Crystal & Symmetry & System & Theory & Result \\
\hline
BaAsAuF12 & P-1, No. 2 & for T = 300 K & ML-r²SCAN & isotopically pure lattice thermal conductivity 0.70 W/(m K) \\
NaGdW2O8 & I-4 & temperature: 300 & ML-r²SCAN & mean lattice thermal conductivity with one isotope of each element at 300 K by the Boltzmann equation in r2SCAN 2.39 W/(m K) \\
ordered Cs1.5Na0.5S & P21/m, No. 11 & temperature: 300 & ML-r2SCAN+rVV10 & mean lattice thermal conductivity with one isotope of each element at 300 K by the Boltzmann equation in r2SCAN 0.62 W/(m K) \\
W3MoTe4Se4 & P3m1, No. 156 & for T = 300 K & ML-r2SCAN+rVV10 & isotopically pure lattice thermal conductivity 26.9 W/(m K) \\
Mg4Cd7Te10S & Pn-3 & at 300 K & ML-r2SCAN+rVV10 & isotopically pure lattice thermal conductivity 2.24 W/(m K) \\
NaZnAlS3 & Cc & at 300 K & ML-r²SCAN & isotopically pure lattice thermal conductivity 3.6 W/(m K) \\
MgSc4Mn2ZnO12 & P21/c, No. 14 & for T = 300 K & ML-r2SCAN+U & isotopically pure lattice thermal conductivity 3.6 W/(m K) \\
MgBe3Cd4Sn8As16 & I-4, No. 82 & for T = 300 K & ML-r2SCAN+rVV10 & isotopically pure lattice thermal conductivity 8.6 W/(m K) \\
PrZr2F11 & Ibam, No. 72 & for T = 300 K & ML-r²SCAN & isotopically pure lattice thermal conductivity 1.23 W/(m K) \\
La3GaTe6 & Cmc21, No. 36 & temperature: 300 & ML-r²SCAN & mean lattice thermal conductivity with one isotope of each element at 300 K by the Boltzmann equation in r2SCAN 1.41 W/(m K) \\
HfTi2SnO8 & Pnnn, No. 48 & temperature: 300 & ML-r²SCAN & mean lattice thermal conductivity with one isotope of each element at 300 K by the Boltzmann equation in r2SCAN 6.4 W/(m K) \\
NiZrI6 & R-3, No. 148 & for T = 300 K & ML-r2SCAN+U & isotopically pure lattice thermal conductivity 0.95 W/(m K) \\